ML estimates for known or invented materials (not simulated directly)

When monoclinic CoMnO₅V₂ [P2₁/m] is calculated with ML-r²SCAN, the κL,min is 1.7 W/(m·K).
When orthorhombic Co₂DyGe [Pnma] is calculated with ML-r²SCAN (remark: probably metallic, and in good metals electrons carry most of the heat), the κL,min is 0.83 W/(m·K).